According to ML-r2SCAN+rVV10, a (111)-oriented surface of AlAsSe (Pm) has an E_surf of 0.4 J/m2.